CsRuSbO₆ (P312, trigonal) by ML-HSE → estimated E_gap 1.45 eV
RuPoBr₆ (Cm, monoclinic) by ML-HSE → estimated E_gap 1.72 eV
La2Y2Sn2O (C2/m) by ML-HSE → estimated E_gap 0.00 eV
lanthanum dysprosium bismuth telluride (LaDyBi₂Te₆) (P2₁/c, monoclinic) by ML-HSE (remark: 4f levels left out) → estimated E_gap 1.48 eV
cesium sodium aluminum bromide (CsNaAl₂Br₈) (R-3, rhombohedral) by ML-HSE → estimated E_gap 5.72 eV
lithium titanium oxide (Li₂Ti₃O₇) (Pmn2₁, orthorhombic) by ML-HSE → estimated E_gap 4.42 eV
LiYb(GeO3)2 (C2/c) by ML-HSE → estimated E_gap 4.92 eV
ZnGaSbTe (Pmn21) by an ML model of an optimally tuned hybrid with spin-orbit coupling → estimated E_gap 1.31 eV
silver nickel cobalt oxide (AgNiCoO₄) (P2/m, monoclinic) by ML-HSE → estimated E_gap 1.53 eV
Li₂Ga₂SiSe₆ (Cc, monoclinic) by ML-HSE → estimated E_gap 3.06 eV
CaGeAs₂ (I-42d, tetragonal) by ML-HSE06+D3 → estimated E_gap 1.18 eV
thallium aluminum bismuth selenide (Tl₂AlBiSe₄) (R-3m, rhombohedral) by ML-HSE → estimated E_gap 0.70 eV
magnesium lithium silicide (Mg₂LiSi₂) (C2/m, monoclinic) by ML-HSE → estimated E_gap 0.00 eV
LaSc(BO₃)₂ (P2₁/m, monoclinic) by ML-HSE → estimated E_gap 6.39 eV
Co₈O₁₃F₃ (P1, triclinic) by ML-HSE → estimated E_gap 1.10 eV
Sr₅Pb₂AsBr₁₆ (P1, triclinic) by ML-HSEsol → estimated E_gap 1.86 eV
strontium gallium arsenide (SrGa₂As₂) (P2/m, monoclinic) by ML-HSE → estimated E_gap 0.82 eV
intermetallic Ni₁₂BiOs₉Pd₂ (P4mm, tetragonal) by ML-HSE → estimated E_gap 0.00 eV
B₂TeO₆ (P4₂/mnm, tetragonal) by ML-DD-r2SCANH with spin-orbit coupling → estimated E_gap 5.51 eV
rubidium lithium thorium sulfide (Rb₄Li₆Th₅S₁₅) (C2/m, monoclinic) by ML-HSE → estimated E_gap 3.33 eV
intermetallic EuZnIn (Pnma, orthorhombic) by ML-HSE → estimated E_gap 0.00 eV
RbNdP₄O₁₂ (P2₁/c, monoclinic) by ML-HSE (remark: 4f levels left out) → estimated E_gap 7.56 eV
HgGaAlGeAs₄ (I-4, tetragonal) by ML-HSE → estimated E_gap 0.85 eV
thallium bismuth indium sulfide (TlBi₄In₇S₁₈) (Pm, monoclinic) by ML-HSE06+D3 → estimated E_gap 1.96 eV